* triclinic scandium indium sulfide ScInS₃ [P-1]: ML-r2SCAN+rVV10 (remark: without LO-TO splitting) highest-frequency Γ mode without LO–TO splitting 368 cm-1
* monoclinic GdZn₇Ni₁₁AlO₃₂ [Cm]: ML-r2SCAN+U (remark: without LO-TO splitting) highest-frequency Γ mode without LO–TO splitting 743 cm-1
* orthorhombic TeTa₂O₆ [Pbcn]: ML-r2SCAN+U (remark: without LO-TO splitting) highest-frequency Γ mode without LO–TO splitting 927 cm-1
* tetragonal sodium lanthanum titanium oxide Na₂La₂Ti₃O₁₀ [I4/mmm]: ML-r2SCAN meta-GGA (remark: without LO-TO splitting) highest-frequency Γ mode without LO–TO splitting 874 cm-1
* orthorhombic intermetallic Cs₃LiPb₄ [Cmcm]: ML-r2SCAN meta-GGA (remark: without LO-TO splitting) highest-frequency Γ mode without LO–TO splitting 260 cm-1
* monoclinic strontium chromium oxide SrCrO₄ [P2₁/c]: ML-r2SCAN meta-GGA (remark: without LO-TO splitting) highest-frequency Γ mode without LO–TO splitting 973 cm-1
* CsRb3Hf5O12 [P-1]: ML-r2SCAN meta-GGA (remark: without LO-TO splitting) highest-frequency Γ mode without LO–TO splitting 793 cm-1
* orthorhombic intermetallic RhAuIn₃ [Immm]: ML-r2SCAN meta-GGA (remark: without LO-TO splitting) highest-frequency Γ mode without LO–TO splitting 196 cm-1
* tetragonal chromium zirconium fluoride CrZrF₆ [I4/mmm]: ML-r2SCAN+U (remark: without LO-TO splitting) highest-frequency Γ mode without LO–TO splitting 644 cm-1
* Rb14Al3Fe18O38 [R3]: ML-r2SCAN+U (remark: without LO-TO splitting) highest-frequency Γ mode without LO–TO splitting 839 cm-1
* MnIrO6 [C2]: ML-r2SCAN meta-GGA (remark: without LO-TO splitting) highest-frequency Γ mode without LO–TO splitting 857 cm-1
* hexagonal LiZnAsO₄ [P6₃]: ML-r2SCANh (remark: without LO-TO splitting) highest-frequency Γ mode without LO–TO splitting 909 cm-1